Estimated by a model fitted to DFT

Calculations on gallium hopping between interstitial positions in ZnTe (charge state +1) with ML-estimated HSE06 yield a migration barrier of 1.01 eV.

Calculations on C migration by the interstitial mechanism in AlN in P63mc (wurtzite, charge 0) with ML-predicted HSE06 yield a migration barrier of 1.88 eV.

Calculations on carbon-vacancy-assisted migration of carbon-site magnesium in 4H-SiC (charge state +2) with surrogate HSE06 yield a migration barrier of 4.73 eV.

Calculations on As migration by the interstitial mechanism in YOF in R-3m (rhombohedral, charge +5) with surrogate HSE06 yield a migration barrier of 2.38 eV.